Task: estimate the ML-r2SCAN+rVV10 with HSE06 band edges result for Fm-3m BaF2(110) on Fm-3m PbS(100).
Answer: valence band offset ΔEv (positive if lower in PbS) -4.99 eV